ML estimates for real and hypothetical materials

## W<sub>2</sub>Nb<sub>2</sub>Ba<sub>3</sub> (001) [C2/m]
an ML model of the study of adsorption in HSE06+D4 (starting from r2SCAN's structures) results
adsorption energy of H by HSE06+D4: -0.67 eV